Values estimated by a neural network for possibly hypothetical materials (not first-principles results):

ML-r²SCAN run on orthorhombic HoRhO3, temperature: 300 K finished: isochoric heat capacity Cv = 2.8 MJ/(m³ K)